Estimates, from a fitted model

Columns: ML-estimated bandgap [eV]; ML-estimated Debye temperature [kelvin]; ML-estimated bulk modulus [GPa]; ML-estimated rigidity [GPa]
V$_{0.15}$Cr$_{0.85}$F$_{3}$ = 3.06, 420, 34.4, 37.9
Tl4CuI6 = 2.22, 99.5, 15.3, 7.2
W$_{2}$LiScO$_{8}$ = 4.18, 387, 126, 48.2
ZrK$_{2}$Cs$_{2}$Cl$_{8}$ = 4.97, 167, 14.0, 7.4
MgNa$_{2}$Si = 0.78, 367, 30.7, 17.9
K$_{2}$TeN$_{4}$I$_{2}$ (No. 225) = 2.76, 155, 15.3, 8.0
FeNaRb$_{2}$Cl$_{6}$ = 2.20, 211, 22.5, 10.6
IrTiAs = 1.55, 320, 179, 71
Li$_{0.05}$Na$_{0.95}$Ba$_{4}$B$_{3}$N$_{6}$ = 3.06, 290, 63, 27.3
LaBi2BrO4 = 2.22, 265, 69, 33.4
SnAs2S6 = 2.08, 209, 18.9, 13.5
Ta$_{0.04}$Ti$_{0.96}$O$_{2}$ = 3.29, 703, 203, 94
Ba$_{6}$TeSe$_{5}$ (No. 12) = 3.21, 198, 38.9, 22.1
Mg2BiVO6 = 2.94, 393, 79, 41.5
ZnH$_{2}$S$_{0.1}$O$_{1.9}$ = 4.69, 343, 41.0, 16.3
Nd1.2CrGa0.8FeS6 (P21/c) = 0.77, 320, 73, 34.8
Na$_{0.04}$Ti$_{0.96}$O$_{2}$ = 3.25, 666, 183, 77
YbBi$_{2}$S$_{4}$ = 0.93, 193, 52, 22.9
BaCsPSe$_{4}$ = 2.85, 143, 17.2, 8.7
RuP$_{2}$O$_{7}$ = 1.86, 419, 47.8, 36.1
ScTa$_{0.99}$Nb$_{0.01}$O$_{4}$ (No. 13) = 5.18, 500, 190, 84
HgSnCdSe$_{4}$ = 1.27, 165, 32.2, 15.5
InAlBa$_{2}$Te$_{5}$ = 1.50, 165, 28.6, 15.2
Cu1.8Ag0.2GeZnSe4 (I-42m) = 1.29, 259, 66, 26.8